# Machine-learning estimates for real and hypothetical materials

Crystal; Space group; Case; Theory; Remark; Result
La4Ti5O2Se12; Amm2; -; ML-DFT-HSE06; -; estimated energy gap 0.8 eV
β-(Al0.625Ga0.375)2O3/β-(In0.125Ga0.875)2O3, (010) orientation, at the in-plane lattice constant of β-AlGaO3; -; -; an ML model of a dielectric-dependent hybrid with spin–orbit coupling; this method failed a lab check; hole barrier from β-Al1.25Ga0.75O3 into β-In0.25Ga1.75O3 -0.1 eV
a-Te0.43As0.29Ge0.28; -; -; ML-r2SCAN+D3; a learned potential made the glass; energy of formation per atom 0.1 eV atom⁻¹
MoCoLaNaO6; No. 4; calculated at 300 K; ML-r2SCAN+U; -; lattice thermal conductivity κ_l in the absence of isotopic disorder 2.9 W/mK
body-centered tetragonal In; -; dilute Hf impurity; ML-DFT-r2SCAN; -; solution energy relative to the elemental solute 0.1 eV
In2Ho3TbGe4; No. 187; -; ML-DFT-r2SCAN; -; K_0 75 GPa
Sc2SrSi3O10; No. 11; calculated at 300 K; ML-DFT-r2SCAN; -; lattice thermal conductivity κ_l in the absence of isotopic disorder 5 W/mK
R-3m Cs2O(10-14) on P63/mmc CuAlO2(10-10); -; -; ML-r2SCAN+rVV10 with HSE06 band edges; -; hole barrier from Cs2O into CuAlO2 1.1 eV
Ni3YH2; No. 166; -; ML-DFT-r2SCAN; -; rigidity modulus 58 GPa
Pd3PaMnN8; No. 107; neutral missing nitrogen atom, N-rich growth conditions; ML-DFT-r2SCAN; -; E_f -0.1 eV
GaCuYb; No. 62; -; ML-DFT-r2SCAN; -; estimated energy gap 0.0 eV
NiGaCrO4; Imma; (011) surface; ML-r2SCAN+U+rVV10; -; ionization potential (IP) 4.8 eV
NbCr2 on ZnS(001); -; -; ML-r2SCAN with HSE06 band edges; this method failed a lab check; Schottky barrier height for electrons 1.1 eV
a-Ca0.6Al0.4O1.2 on a 3C-SiC substrate; -; -; ML-r2SCAN with hybrid band edges; "a learned potential made the glass; this method failed a lab check"; electron injection barrier 2.8 eV
CuInZnAl4Mn2Ti7; No. 47; -; ML-DFT-r2SCAN; -; rigidity modulus 65 GPa
a-Ti0.41Si0.4Y0.19O1.9; -; -; ML-r2SCAN+rVV10; a learned potential made the glass; Young's modulus 93 GPa